Formula & Space group & Method & ρλ product along the least favorable axis [×10⁻¹⁶ Ω m²] \\
\hline
YbAgGa$_{2}$ & #62 & ML-DFT-r2SCAN & 31.6 \\
Sr16CaCu8Ni7N16 & P-6m2 & ML-r2SCAN+rVV10 & 427 \\
La2Pd6Sn & P-3m1 & ML-DFT-r2SCAN & 23.9 \\
Mg$_{7}$Ag$_{3}$ & #61 & ML-DFT-r2SCAN & 17.5 \\
LaHf$_{2}$ScGePt$_{7}$ & #166 & ML-DFT-r2SCAN & 32.5 \\
TaMn$_{4}$Zn$_{5}$ & #123 & ML-DFT-r2SCAN & 35.0 \\
N$_{2}$AgPt & #160 & ML-DFT-r2SCAN & 30.3 \\
Pd$_{9}$Al$_{2}$Sn & #123 & ML-DFT-r2SCAN & 13.2 \\
HfNb$_{3}$Ag$_{3}$Pd$_{9}$S$_{5}$ & #156 & ML-DFT-r2SCAN & 102 \\
PrCr$_{4}$Ti$_{8}$ & #139 & ML-DFT-r2SCAN & 40.0 \\
Ni$_{2}$AgZn$_{3}$ & #123 & ML-DFT-r2SCAN & 11.4 \\
CaY$_{4}$Au$_{5}$ & #123 & ML-DFT-r2SCAN & 21.7 \\